# A fitted model's guesses for materials that may not exist (not first-principles results)

We ran ML-r²SCAN on Mg6Ga2GeRh6 [I4mm] and found that its plasma frequency ωp is 3.85 eV.

We ran ML-r²SCAN on Er₆Cu₅S₁₁ [P4/mmm] and found that its plasma frequency ωp is 2.39 eV.

We ran ML-r²SCAN on Sr₁₁YSc₄Pd₂Pt₄ [C2/m] and found that its plasma frequency ωp is 1.67 eV.

When UZrC2 [P4/mmm] is calculated with ML-r²SCAN, from the Fermi surface, the mean free-carrier plasma frequency ωpl is 3.60 eV.

We ran ML-r²SCAN on Fe3GaAs [P-6m2] and found that its plasma frequency ωp is 3.97 eV.

When Rb₉Ca₃Sc₄Ta₈O₃₆ [P2₁/m] is calculated with ML-r²SCAN, the plasma frequency ωp is 0.56 eV.

We ran ML-r²SCAN+rVV10 on Sr6IrSb2 [P-62m] and found that its plasma frequency ωp is 1.23 eV.

We ran ML-r²SCAN on Hf₃TaCN [P3̄m1] and found that its plasma frequency ωp is 3.23 eV.

When Ca4Y3Mn4Te14 [Pmna] is calculated with ML-r²SCAN+rVV10, the plasma frequency ωp is 1.32 eV.

We ran ML-r²SCAN on Pr₂Ni₂Cd [P4/mbm] and found that its plasma frequency ωp is 3.44 eV.

When Li3Hf7Ti14N24 [P3m1] is calculated with ML-r²SCAN, the plasma energy ħω_p (r2SCAN) is 3.21 eV.

When LaAlSi₂ [P4mm] is calculated with ML-r²SCAN, the plasma frequency ωp is 3.47 eV.